Q: What does ML-r2SCAN0 give for BeF2 (P42/m) (remark: without LO-TO splitting)?
A: The highest Γ-point phonon frequency is 987 1/cm.

Task: estimate the ML-r²SCAN result for NbAgPAuS (#107) (remark: without LO-TO splitting).
Answer: highest Γ-point phonon frequency 409 1/cm